ML-HSE06 + spin-orbit coupling predicts that Zn0.3125Cd0.6875Se/InAs0.3125P0.6875 on In0.75Al0.25As(001) has a predicted E$_g$(InAs$_{0.3125}$P$_{0.6875}$) of 0.97 eV.
ML-r2SCAN+rVV10 predicts that BN (110) (F$\bar{4}$3m) with a LaOS (110) (Cmce) overlayer has an interface dipole (ID) of -0.97 eV.
ML-r2SCAN+U shifted to the HSE06 gap gives orthorhombic TaTi$_3$O$_7$ in No. 53 a static refractive index n(0) of 2.49.
ML-r2SCAN + spin-orbit coupling gives K3BaCd2F9 in P-3m1 a r2SCAN gap with SOC of 4.52 eV.
ML-r2SCAN predicts that ScGaB3 in Cmcm has a C$_{66}$ of 144.6 GPa.
ML-r2SCAN gives orthorhombic C$_4$O$_2$N$_{10}$ in No. 19 a polaron-renormalised hole mass of 6.0 m0.
ML-r2SCAN predicts that Ho2AlAs in Cmcm has a mean sound velocity v$_m$ of 2.85 km/s.
ML-r2SCAN gives a (110)-oriented surface of tetragonal magnesium tungstate (MgWO$_4$) in No. 141 a predicted electronic band gap of the surface of 4.58 eV.